ML estimates (not first-principles results).

We ran ML-DFT (r2SCAN) on rhombohedral Si$_3$TiS$_6$ (No. 146) and found that its zero point energy is 51.1 meV/atom. When Sc2InS4 (Fd-3m) is calculated with ML-DFT (r2SCAN), the zero point energy is 36.9 meV/atom.